ML-r2SCAN+rVV10 predicts that K<sub>4</sub>AtI<sub>3</sub> in Cmmm has a hole mass of 2.18 m_e.
ML-DFT-r2SCAN predicts that Cd<sub>2</sub>TeCl<sub>3</sub> in P2<sub>1</sub>/c has a hole mass of 2.23 m_e.
ML-DFT-r2SCAN gives Ga<sub>3</sub>ErSr<sub>4</sub>Sb<sub>2</sub>O<sub>15</sub> in C2/c a hole mass of 3.7 m_e.
ML-r2SCAN+U gives V<sub>7</sub>Ti<sub>16</sub>PdO<sub>40</sub> in P-1 a hole mass of 14.4 m_e.
ML-r2SCAN+rVV10 predicts that Au<sub>4</sub>Pa<sub>3</sub>NpBr<sub>24</sub> in P2<sub>1</sub>/c has a hole mass of 8.1 m_e.
ML-r2SCAN+rVV10 gives CuRb<sub>5</sub>P<sub>2</sub> in R-3m a hole mass of 2.00 m_e.
ML-DFT-r2SCAN gives AlRbTe<sub>2</sub> in I4/mcm a hole mass of 0.88 m_e.
ML-r2SCAN+rVV10 gives SrCa2SbP in P4mm a hole mass of 1.55 m_e.